compound	symmetry	functional	remark	estimated band gap [eV]
La6W7O30	#148	ML-r2SCAN+U	-	3.63
Ca2SnAu6F24	#5	ML-DFT-r2SCAN	-	1.77
Dy2CoO4	#64	ML-DFT-r2SCAN	4f levels left out	1.08
Sr3PbI8	P-1	ML-r2SCAN+D4	-	3.54
Sc6PtP2S3	#12	ML-DFT-r2SCAN	-	0.00
SrSe	Fm-3m	ML-r2SCAN+rVV10	-	2.62
Ag6AuIn	#123	ML-DFT-r2SCAN	-	0.00
Sr4PdTi3O12	#12	ML-DFT-PBEsol	-	1.00